Li$_6$Zr$_3$Cd$_2$Cu$_3$O$_9$ [P$\bar{1}$] was studied in ML-r2SCAN+rVV10, where its estimated energy band gap equals 0.0 eV.
The (001) face of Y$_4$BiPTe$_2$ [P2/m] was studied in ML-RPBE, where its RPBE-calculated nitrogen adsorption energy ΔE_N* equals -0.7 eV.
amorphous Si69Ta31 oxide was studied in ML-DFT-r2SCAN (remark: a learned potential made the glass), where its estimated electronic band gap taking tail states into account equals 4.2 eV.
Within ML-DFT-r2SCAN, the (010) face of BaSc$_2$Ga$_7$Pt$_6$ [Cm] is found to have a r2SCAN-calculated fluorine adsorption energy ΔE_F of -2.2 eV.
TaN (100)/TiS$_3$ monolayer was studied in ML-r2SCAN+rVV10, where its unrelaxed separation energy per unit area equals 3.8 J m-2.
Within ML-r2SCAN with HSE06 band edges, LaSi on top of O-terminated diamond (100) (remark: this method failed a lab check) is found to have a φ$_{Bn}$ of 3.5 eV.
Within ML-DFT-r2SCAN, MnMg(SO$_4$)$_2$ [P2] is found to have an effective mass of electrons of 0.7 m_0.
ScHO [R$\bar{3}$m] was studied in ML-DFT-r2SCAN, where its ion-clamped dielectric constant (r²SCAN) equals 5.5.
chalcopyrite CaGeN$_2$ (001) contacted by cubic ZrIr$_3$ (100) was studied in ML-r2SCAN+rVV10 with HSE06 band edges (remark: this method failed a lab check), where its φ$_{Bn}$ equals 2.3 eV.
BaCa$_3$F$_8$ [Pm$\bar{3}$m] was studied in ML-DFT-r2SCAN, where its estimated energy band gap equals 7.2 eV.
Within ML-DFT-r2SCAN, PtSn$_2$ on top of Ga$_2$AsSb (001) is found to have an energy per unit interface area of 0.6 J m-2.
a Tl (0001)/W$_2$C (111) stack was studied in ML-r2SCAN+rVV10 (remark: this method failed a lab check), where its work of interfacial separation per unit area equals 1.9 J m-2.